compound, symmetry, method, "resistivity × MFP, worst axis [×10⁻¹⁶ Ω m²]"
Nb4PtTe8, "P63/mmc, hexagonal", ML-r²SCAN, 48
Au5Mg4Ta2W, "P4/mmm, tetragonal", ML-r²SCAN, 26
Cr2ScSi2, "I4/mmm, tetragonal", ML-r²SCAN, 24
ordered Ba0.5Ca0.5Ag5, "Pmmm, orthorhombic", ML-r²SCAN, 22